None of the values below was calculated or measured; each is a machine-learned estimate of what the named method would yield. Some random noise has been added.

The surrogate hybrid DFT (HSE06) binding energy of the complex (neutral pair from neutral constituents, isolated defects minus complex) for Ag$_{Sn}$–Vac$_{O}$ in tetragonal SnO is 1.73 eV.
Using surrogate hybrid DFT (HSE06), we find that the binding energy (positive if they attract) (between neutral defects) for Co_{Ge}–Cr_{Ge} in diamond-cubic germanium is 1.4 eV.
The entry for a pair made of an interstitial Cr atom and an Al-site vacancy (Crᵢ–V_{Al}) in rhombohedral perovskite lanthanum aluminate records the surrogate hybrid DFT (HSE06) binding energy (positive if they attract) (between neutral defects) as 10.8 eV.
For the binding energy (neutral defects, positive = bound) for the Mo–Ag complex (Mo_i–Ag_i) in Ge, the surrogate hybrid DFT (HSE06) value is 0.5 eV.
In this work, the interstitial trapping energy (energy before capture minus energy after, neutral charge states throughout) for the defect in Ge made by adding an interstitial O atom to a vacant site bordered by three C in substitutional positions at the surrogate hybrid DFT (HSE06) level is 1.8 eV.
In the case of the As-N pair (As_O–N_O) in A-La2O3, the binding energy E_b (positive means attraction) for neutral defects from surrogate hybrid DFT (HSE06) is 0.37 eV.
For the minimum segregation energy (interface minus semiconductor interior, at the most favourable site) for the Te_Si substitutional defect at the boundary between Si(001) and a film of a-Zr0.6Tm0.4O1.54N0.17 (remark: an idealized interface; a learned potential made the glass), the surrogate DFT (r2SCAN) value is -1.6 eV.
As for Se on C's site next to interstitial Zr in 3C-SiC (F-43m), the binding energy E_b (> 0 is attractive) for neutral defects with surrogate hybrid DFT (HSE06) comes out at -0.6 eV.
For a system consisting of the (B_i + Zn_i) complex in C-type yttrium(III) oxide, the surrogate hybrid DFT (HSE06) binding energy (neutral defects, isolated defects minus complex) is about 1.3 eV.
Within the surrogate hybrid DFT (HSE06) approximation, the binding energy (neutral pair from neutral constituents, positive means attraction) for the B(Si)–Pt(Ge) center in zinc blende SiGe (F-43m, ordered alloy) takes the value 0.0 eV.
Within the surrogate hybrid DFT (HSE06) approximation, the E_bind (positive = bound) for neutral pair from neutral constituents for a Te dopant on an O site neighboring interstitial C (Te_O–C_i) in monoclinic hafnium zirconium oxide HfZrO4 (Pc, compositionally ordered alloy) takes the value about 0.43 eV.
The segregation energy (minimum dopant energy over interface sites minus its energy within the semiconductor) that surrogate DFT (r2SCAN) assigns to La on Si(110) with B occupying one Si site at the interface (remark: an idealized interface) is -0.6 eV.
